AgAlS3TeZn2 (100) surface in Pmn2_1 by an ML model of the study of adsorption in HSE06+D4 (starting from r2SCAN's structures) → energy of adsorption of CO from the D4-corrected HSE06 hybrid functional -0.48 eV